The numbers that follow are not calculations or measurements: all are machine-learned estimates of what the specified method would give. Some random noise has been added.

[ML-HSE06] The binding energy for Si (Fd-3m) with one H atom in an interstitial position sitting right next to substitutional vanadium (remark: all defects neutral) is 1.74 eV.
Using ML-HSE06, we find that the binding energy (energy released when two neutral defects form a neutral pair) for a defect pair in Ge (Fd-3m) with a substitutional Na atom next to the Na_i defect is 1.5 eV.
The entry for the vanadium interstitial added to a vacancy with two Bi on neighbouring lattice sites in Ge records the ML-HSE06 interstitial binding energy (relative to the existing neutral cluster and a distant neutral interstitial, positive if bound) as 2.1 eV.
When Ge with an interstitial Cl atom sitting right next to In on a host lattice site is treated with ML-HSE06, the pair binding strength (energy by which the neutral pair lies below its separate neutral constituents) is about 0.9 eV.
Based on ML-HSE06, the neutral binding energy (referenced to the two isolated neutral defects, positive if pairing is favoured) for Be on the Ge sublattice with an interstitial B atom as its nearest neighbour in germanium is estimated at 2.10 eV.
Note that the ML-HSE06 pairwise binding energy for the Nb-on-Si substitution adjacent to vanadium occupying one Si site in SiGe, ordered as zinc blende (the real alloy is random) (remark: all defects neutral) is 0.6 eV.
For the first-neighbour pair formed by Se substituting for Si and a single Au atom replacing Ge in SiGe, ordered as zinc blende (the real alloy is random) (remark: all defects neutral), the defect-defect binding energy expected from ML-HSE06 is about 1.78 eV.
The ML-HSE06 result for the pair binding energy (energy of the isolated neutral defects minus that of the neutral pair) of a complex of a vacant Ge site and Zr at an interstitial site at nearest-neighbour separation in SiGe, ordered as zinc blende (the real alloy is random) is 2.9 eV.
For the binding energy (energy released when two neutral defects form a neutral pair) of interstitial Fe and the Re_Ge substitutional defect side by side in SiGe, ML-HSE06 yields 1.8 eV.
